Machine-learning estimates, not calculations

crystal, theory, remark, result
Fm-3m Co2MnGe(100) on I4/mcm Ta2B(101), ML-estimated r2SCAN+rVV10, -, work of interfacial separation 5.4 J m⁻²
TbZn(110) with a VNi3(001) overlayer, ML-estimated r2SCAN+rVV10, -, work of interfacial separation 3.6 J m⁻²
MgAl2O4(110) with a Pt2Si(100) overlayer, ML-estimated r2SCAN+rVV10, this method failed a lab check: work of separation, work of interfacial separation 1.2 J m⁻²
Pm-3m TiRe(110) on Im-3m W(111), ML-estimated r2SCAN+rVV10, -, work of interfacial separation 5.1 J m⁻²
YCu5(11-21) with a V3S(100) overlayer, ML-estimated r2SCAN+rVV10, -, work of interfacial separation 2.9 J m⁻²
Pt5Se4(001) with a LaZn5(11-21) overlayer, ML-estimated r2SCAN+rVV10, -, work of interfacial separation 2 J m⁻²
HfSi(001) with a NbP(103) overlayer, ML-estimated r2SCAN+rVV10, -, work of interfacial separation 2.5 J m⁻²
Ca3WO6(10-1) with a cubic CdS(110) overlayer, ML-estimated r2SCAN+rVV10, -, work of interfacial separation 1 J m⁻²
Pnma TiSi(210) on R-3m RbHoS2(0001), ML-estimated r2SCAN+rVV10, this method failed a lab check: work of separation, work of interfacial separation 0.3 J m⁻²
Sr3SiO(100) with a TmMg(110) overlayer, ML-estimated r2SCAN+rVV10, this method failed a lab check: work of separation, work of interfacial separation 1.1 J m⁻²
Im-3m Nb(110) on R-3m Ba3As2O8(01-12), ML-estimated r2SCAN+rVV10, this method failed a lab check: work of separation, work of interfacial separation 1.1 J m⁻²
rhombohedral CuAlO2(01-12) with a Hf3AlN(021) overlayer, ML-estimated r2SCAN+rVV10, this method failed a lab check: work of separation, work of interfacial separation 2.4 J m⁻²
PdHg(101) with a Co2Si(001) overlayer, ML-estimated r2SCAN+rVV10, -, work of interfacial separation 2.8 J m⁻²
Nb2O5(001) with a ZnIn2Te4(001) overlayer, ML-estimated r2SCAN+rVV10, -, work of interfacial separation 0.3 J m⁻²
Im-3m Mo(110) on I4/mcm AgAuF4(101), ML-estimated r2SCAN+rVV10, this method failed a lab check: work of separation, work of interfacial separation 3 J m⁻²
Mo3Ga(111) with a ScPt(111) overlayer, ML-estimated r2SCAN+rVV10, -, work of interfacial separation 3.6 J m⁻²
Pm-3m Ti3InN(110) on R3m CsGeI3(11-20), ML-estimated r2SCAN+rVV10, this method failed a lab check: work of separation, work of interfacial separation 2.4 J m⁻²
TiS2(0001) with a SrF2(111) overlayer, ML-estimated r2SCAN+rVV10, -, work of interfacial separation 0.2 J m⁻²
WSe2(0001) with an YPt3(100) overlayer, ML-estimated r2SCAN+rVV10, this method failed a lab check: work of separation, work of interfacial separation 1.2 J m⁻²
Pd(110) with an IrGe(011) overlayer, ML-estimated r2SCAN+rVV10, -, work of interfacial separation 3.2 J m⁻²
KPrO2(0001) with a RbTbS2(10-14) overlayer, ML-estimated r2SCAN+rVV10, -, work of interfacial separation 0.4 J m⁻²
Sr(111) on C54-structured TiSi2(001), ML-estimated r2SCAN+rVV10, "this method has passed no lab check, and failed one on pairs that react", work of separation (WoS) 1.6 J m⁻²
NiAl(110) on OsB2(210), ML-estimated r2SCAN+rVV10, "this method has passed no lab check, and failed one on pairs that react", work of separation (WoS) 3.2 J m⁻²
Ag(111) on PtSi(210) (MnP structure), ML-estimated r2SCAN+rVV10, "this method has passed no lab check, and failed one on pairs that react", work of separation (WoS) 2 J m⁻²